Properties predicted by machine learning for real and hypothetical materials (not simulated directly)

Within an ML model of a dielectric-dependent hybrid+SOC, the junction between β-Al₀.₂₅In₀.₂₅Ga₁.₅O₃ and β-Ga₁.₅Al₀.₅O₃, pseudomorphic on β-Lu₀.₂₅Ga₁.₇₅O₃(010) (remark: this method failed a lab check) is found to have a conduction band offset of the second layer with respect to the first layer of 0.49 eV.
Within ML-r2SCAN, CsLaF4 (space group P21) is found to have a CBM effective mass of 11.0 m_0.
Within ML-r2SCAN+rVV10 with HSE06 band edges, the R3m GeTe(112̄0)/Pm3̄m BaSnO₃(100) interface is found to have a valence band offset of the film with respect to the substrate of 2.87 eV.
A v_O center in BiO₂ (space group C2/m, monoclinic) (in the growth regime where the defect forms most readily) was studied in ML-r2SCAN+rVV10 with HSE06 band edges (remark: further charges may be stable), where its energy of defect formation with the Fermi level at the gap centre equals 0.36 eV.